These calculated values have been blurred a little, so none is exact

## monoclinic HfO2, Al_Hf-Sc_Hf pair
approximate HSE06 results
remark: the host may rearrange around Al_Hf–Sc_Hf(0)
transition level above valence band (0/-2): 1.6 eV

## β-Si3N4, P atom occupying a Si site paired with Ti replacing a Si atom
approximate HSE06 results
+1/0 charge-state transition energy above the VBM: 2.42 eV

## α-Al2O3, first-neighbour pair formed by Ca substituting for Al and a single Hf atom replacing Al
approximate HSE06 results
0/-1 charge-state transition energy above the VBM: 7.39 eV